Values estimated by a neural network for real and hypothetical materials (not calculations):

| formula | symmetry | theory | remark | result |
|---|---|---|---|---|
| Ba$_5$AuSn | #11 | ML-r2SCAN+rVV10 | - | negative ratio of transverse to axial strain 0.28 |
| Mn$_2$InTiTe$_5$ | #11 | ML-r2SCAN+rVV10 | - | electronic DOS at the Fermi energy 0.26 per eV per atom |
| HfCu$_2$ | #65 | ML-r²SCAN | - | optical dielectric constant (imaginary part, 633 nm) 22 |
| Sr2La6V2O5 | Immm | ML-r²SCAN | - | visible light transmission (VLT) through a 10 nm film 39 % |
| Cd$_2$ThO$_4$ | #129 | ML-r2SCAN+U | - | mass density 7.9 g/cc |
| ZnO(10-10)–Zr$_2$Ag interface | - | ML-r2SCAN with HSE06 band edges | this method failed a lab check | Φ$_{Bp}$ 2.8 eV |
| Ta$_2$FePdSn$_2$ | #122 | ML-r²SCAN | - | specific heat c$_v$ at 298 K 0.18 J/g·K |
| KSrAuTe | P4/mmm | ML-r2SCAN with spin–orbit coupling | - | energy separation of the spin-split conduction bands 0 meV |